W (Pm-3n), dilute Ru solute by ML-r²SCAN → enthalpy of dissolution of the solute from its elemental form 0.11 eV
omega-phase titanium, dilute Ir impurity by ML-r²SCAN → enthalpy of dissolution of the solute from its elemental form -1.47 eV
indium (In) (I4/mmm, tetragonal), dilute Sn impurity by ML-r²SCAN → enthalpy of dissolution of the solute from its elemental form 0.41 eV
carbon (C) (P63/mmc, hexagonal), dilute Cl_C defect by ML-r²SCAN+rVV10 → enthalpy of dissolution of the solute from its elemental form 5.22 eV
molybdenum (Mo), dilute Ru impurity by ML-r²SCAN → enthalpy of dissolution of the solute from its elemental form 0.60 eV
zinc (Zn) (I4/mmm, tetragonal), dilute Co impurity by ML-r²SCAN → enthalpy of dissolution of the solute from its elemental form 0.41 eV
antimony (Sb) (R-3m, rhombohedral), dilute Pd impurity by ML-r²SCAN+rVV10 → enthalpy of dissolution of the solute from its elemental form 0.13 eV
palladium (Pd), dilute P impurity by ML-r²SCAN → enthalpy of dissolution of the solute from its elemental form -0.94 eV
Rh (Fm-3m), dilute Ga solute by ML-r²SCAN → enthalpy of dissolution of the solute from its elemental form -1.23 eV
P (Cmce), dilute Al solute by ML-r²SCAN+rVV10 → enthalpy of dissolution of the solute from its elemental form 0.40 eV
tin (Sn) (I41/amd, tetragonal), dilute Ag impurity by ML-r²SCAN → enthalpy of dissolution of the solute from its elemental form 0.42 eV
rhenium (Re) (P4132, cubic), dilute Al impurity by ML-r²SCAN → enthalpy of dissolution of the solute from its elemental form -0.43 eV
Nb (Im-3m), dilute Y solute by ML-r²SCAN → enthalpy of dissolution of the solute from its elemental form 1.49 eV
Ta (Im-3m), dilute Ir solute by ML-r²SCAN → enthalpy of dissolution of the solute from its elemental form -1.91 eV